Neural-network predictions (not simulated directly):

Within ML-r²SCAN, HfZn2Ga (space group P21/m) is found to have a shear modulus G of 70 GPa.
Ga2 Mg5 O10 Sn1 (space group C2/c) was studied in ML-r²SCAN, where its formation energy from the elements equals -2.5 eV atom⁻¹.
Within ML-r²SCAN, B2 Ir5 Na2 Ni1 Si4 (space group R-3m) is found to have a formation energy from the elements of -0.5 eV atom⁻¹.
P2 Te4 Zr5 (space group R-3m) was studied in ML-HSE06, where its predicted band gap equals 0.0 eV.
Within ML-r²SCAN, Bi1 F6 In2 Pb1 (space group Fm-3m) is found to have a shear modulus G of 11 GPa.
Within ML-r²SCAN+rVV10, melt-quenched amorphous Hf0.51La0.36Si0.09P0.04O1.84 (remark: a learned potential made the glass) is found to have an E-modulus of 103 GPa.
the Ga0.0625Al0.9375N/Ga0.75In0.25N heterojunction, strained to GaN (10−10) was studied in ML-HSE06 with spin–orbit coupling (remark: this method failed a lab check), where its conduction band lineup (In0.25Ga0.75N measured from Al0.9375Ga0.0625N) equals -1.6 eV.
Au1 Ba6 Rh1 (space group C2/m) was studied in ML-r²SCAN, where its predicted band gap equals 0.0 eV.
Ag10 In20 La3 Nb2 Ni5 (space group Fmmm) was studied in ML-r²SCAN, where its formation energy from the elements equals -0.2 eV atom⁻¹.
Within ML-r²SCAN+rVV10, Bi4In2Te9 (space group P-3c1) is found to have a shear modulus G of 16 GPa.
Within an ML model of a learned potential, melt-quenched amorphous silicon yttrium aluminum oxynitride (Y/(Si+Y+Al) = 0.17, Al/(Si+Y+Al) = 0.1, N/(N+O) = 0.35) is found to have a density (d) of 3.2 g/cm³.
Within ML-r²SCAN+rVV10, amorphous Al54Hf46 oxynitride with 50% N (remark: a learned potential made the glass) is found to have an energy of formation of -2.4 eV atom⁻¹.
Hg3Cd11 (space group Immm) was studied in ML-r²SCAN, where its predicted band gap equals 0.0 eV.
The (121) surface of Bi5Ga2BAs8 (space group P-4) was studied in ML-r²SCAN, where its E_surf equals 0.4 J/m^2.
As1 Cr1(100) (space group Fm-3m) was studied in ML-r²SCAN, where its vacuum work function equals 4.7 eV.
crystalline Ta3WC4 in contact with a-ZrO2, with 2 O/nm² at the interface was studied in ML-r²SCAN (remark: a learned potential made the glass; this method failed a lab check), where its gate electrode EWF equals 4.5 eV.